Estimated by a model fitted to DFT

Within estimated DFT-r2SCAN, Co migration by the vacancy mechanism in SiC (space group P63mc) (4H, on Si's site, paired with a vacancy of Si, charge +1) is found to have a migration barrier of 5.08 eV.
Within ML-predicted DFT-HSE06, Si(i) diffusion in aluminum arsenide (q = +2) is found to have a migration barrier of 1.13 eV.
Au(i) diffusion in beryllium oxide (space group No. 186) (wurtzite, q = 0) was studied in ML-estimated DFT-HSE06, where its migration barrier equals 0.86 eV.